Surrogate-model predictions

Formula; Space group; Case; Method; Remark; Result
4H-SiC; P63mc; F on C's site next to O on C's site; ML-predicted HSE06; -; binding energy for E_F pinned at the conduction band's bottom 1.72 eV
monoclinic HfO2; -; nearest-neighbor pair of Si at an O site and Ba on the Hf site; ML-predicted HSE06; -; binding energy (positive if they attract) (Ba_Hf(-2) + Si_O(-2) → Ba_Hf–Si_O(-4)) -0.59 eV
wurtzite GaN; P63mc; Sb atom occupying a Ga site paired with substitutional Zn on the Ga sublattice; ML-predicted HSE06; -; binding energy (positive if they attract) (Sb_Ga(+2) + Zn_Ga(-1) → Sb_Ga–Zn_Ga(+1)) 0.94 eV
θ-Al2O3; -; As on the O sublattice as a nearest neighbour of one Lu atom in place of a host Al atom; surrogate HSE06; -; equilibrium binding energy at the valence band's top 0.89 eV
m-ZrO2; -; In at a site normally held by Zr with Ge substituting for Zr as its nearest neighbour; estimated HSE06; -; binding energy (positive if they attract) (Fermi level at the conduction band's bottom) -0.18 eV
Hf0.5Zr0.5O2 in hafnia's polar orthorhombic form, with Hf and Zr in alternate (001) planes; -; P substituting for Hf in the first coordination shell of F on the O sublattice; estimated HSE06; -; pair binding energy for a Fermi level at mid-gap 0.34 eV
wurtzite AlN; P63mc; nearest-neighbor pair of Te replacing a N atom and substitutional Sc on the Al sublattice; estimated HSE06; shallow levels aren't counted; ε(+1/0) measured down from the conduction band edge 0.66 eV
beta-Ga2O3; C2/m; nearest-neighbour pair of Ga at an interstitial site and Ge occupying one Ga site; ML-HSE06; -; complex binding energy, Ge_Ga(+1) + Ga_i(+3) → Ge_Ga–Ga_i(+4) -1.07 eV